ML estimates for known or invented materials (not calculations)

Task: estimate the ML-HSE06 with spin–orbit coupling result for an InAs/GaSb0.5As0.5 heterostructure on GaAs0.625P0.375(110).
Answer: predicted Eg(GaAs0.5Sb0.5) 0.68 eV

Q: What does ML-HSE06 with spin–orbit coupling give for an In0.1875Al0.125Ga0.6875As0.625P0.375/Ga0.375In0.625As heterostructure on GaP(001)?
A: The predicted Eg(In0.625Ga0.375As) is 0.563 eV.

Q: What does ML-HSE06 with spin–orbit coupling give for InP/In0.25Al0.75As0.1875Sb0.8125 on GaSb(001)?
A: The predicted Eg(In0.25Al0.75As0.1875Sb0.8125) is 1.40 eV.

Task: estimate the ML-HSE06 with spin–orbit coupling result for Si0.46875Ge0.53125/Si0.5Ge0.4375Sn0.0625 on Si(110).
Answer: predicted Eg(Si0.5Ge0.4375Sn0.0625) 0.481 eV